These calculated values have been blurred a little, so none is exact.

Approximate r²SCAN | vacancy-mediated Co diffusion on the Ti sublattice in C54 TiSi$_{2}$ (remark: The search reached its limit of time before it had tried every likely hop, so a lower path is likelier than usual) | 3D migration energy E$_{m}$ (upper bound) | about 3.84 eV
Checked the approximate r2SCAN+rVV10 with HSE06 band edges VBO (ScAl$_{3}$N$_{4}$ − GaAs) for Cm ScAl3N4(010) [wurtzite (11-20)] on F-43m GaAs(110) and got about -2.41 eV.
In approximate HSE06, the pair binding energy (positive means attraction) for neutral pair from neutral constituents associated with a pair made of an In substitutional and a Zn substitutional in Si is 1.38 eV.
Modelling C migration by the interstitial mechanism in HfZrO4 (Pc, ordered ferroelectric, charge +4) with approximate r²SCAN, one finds that the 3D migration energy E$_{m}$ (upper bound) is about 2.41 eV.
In approximate r²SCAN, the charge-state transition level (4-/5-) referenced to the VBM associated with a pair made of substitutional Ti on the Hf site and a Hf-site vacancy in o-HfO$_{2}$ (Pca2$_{1}$) (remark: Ti_Hf–v_Hf(-4) may not be converged; Ti_Hf–v_Hf(-5) may not be converged; Ti_Hf–v_Hf can rearrange into a lower defect) is 4.46 eV.
The approximate HSE06 + SOC value of the ΔΦ$_{Bn}$ for S in a void on the film side of the a-Ti$_{0.50}$(Si,Ge)0.50/Si$_{0.5}$Ge$_{0.5}$ interface (sample 10, site 3, coordinated by 3 Ti, 1 Ge and 3 Si) is -0.08 eV.
Entry for a pair made of substitutional Ga on the Hf site and substitutional Mg on the Hf site in HfZrO$_{4}$ (Pc, atomically ordered alloy) (remark: some electrons of Ga_Hf–Mg_Hf(-5) may be the host's own; Ga_Hf–Mg_Hf(-5) may not be converged; the host may rearrange around Ga_Hf–Mg_Hf(-5)): approximate HSE06 metastable charge-state transition level (4-/5-) referenced to the VBM = about 5.38 eV.
The approximate r²SCAN prediction for the Q$_{d}$ of vacancy-mediated Mn diffusion on the Ir sublattice in Ir is about 4.46 eV.
